Output of a DFT surrogate for known or invented materials (not simulated directly).

Compound, Symmetry, System, Functional, Remark, Ionization potential [eV]
Sr3AsN, C2/m, "(110) surface, from the bulk band edges", ML-HSE06, -, 2.8
triclinic C8H9BF5NS, "P-1, triclinic", "(011)-oriented surface, from the bulk band edges", ML-HSE06, -, 6.7
K5AtO6, C2/m, "(40-1) surface, from the bulk band edges", ML-HSE06, -, 4.6
tetragonal Cs3CdCl5, "I4/mcm, tetragonal", "(110)-oriented surface, from the bulk band edges", ML-r²SCAN+rVV10, -, 6.3
monoclinic C4H8Li2N4NiO10, "P21/c, monoclinic", "(011)-oriented surface, from the bulk band edges", ML-r²SCAN+U+rVV10, -, 5.7
monoclinic Tb3Si2O6Cl5, "C2/m, monoclinic", "(11-2)-oriented surface, from the bulk band edges", ML-r2SCAN, 4f levels left out, 8.0
tetragonal NaLuH4, "I41/a, tetragonal", "(001)-oriented surface, from the bulk band edges", ML-r2SCAN, -, 5.6
hexagonal Sr3Ca3Fe2Sb3N3, "P63/m, hexagonal", "(10-11)-oriented surface, from the bulk band edges", ML-HSE06, -, 3.0
rhombohedral GeP2Se4, "R-3m, rhombohedral", "(0001)-oriented surface, from the bulk band edges", ML-HSE06, -, 5.2
triclinic Tm5Y11O24, "P1, triclinic", "(011)-oriented surface, from the bulk band edges", ML-r2SCAN, 4f levels left out, 5.7
orthorhombic Sr3InAs3, "Cmce, orthorhombic", "(100)-oriented surface, from the bulk band edges", ML-HSE06, -, 3.7
orthorhombic FrLaZnTe3, "Cmcm, orthorhombic", "(111)-oriented surface, from the bulk band edges", ML-r²SCAN+rVV10, -, 4.8